- FeSb2(BO3)2 (C2/m): ML-r2SCAN+U+rVV10 universal anisotropy index 10.8
- YNi4ZnSn2 (R-3m): ML-r2SCAN universal anisotropy index 1.96
- In2Pd5 (C2/c): ML-r2SCAN universal anisotropy index 0.93
- TbNiN2 (Amm2): ML-r2SCAN universal anisotropy index 0.36